According to ML-r2SCAN with HSE06 band edges, O$_{\mathrm{P}}$ in InGa$_3$P$_4$ (space group P-43m) (at the chemical potential limit most favorable to the defect) (remark: further charges may be stable) has a formation energy ΔE$_f$ with the Fermi level at the center of the bandgap of 2.1 eV.
According to ML-r2SCAN+rVV10 with HSE06 band edges, I$_{\mathrm{Te}}$ in BiSbTe$_3$ (space group Pnma) (at the chemical potential limit most favorable to the defect) (remark: further charges may be stable) has a formation energy ΔE$_f$ with the Fermi level at the center of the bandgap of 0.5 eV.